These calculated values have been blurred a little, so none is exact

InGaZnO4 (space group P2/m), Al on Ga's site next to Al on Ga's site, an ordered alloy by approximate HSE06 => fixed-charge binding energy (q = 0) -0.48 eV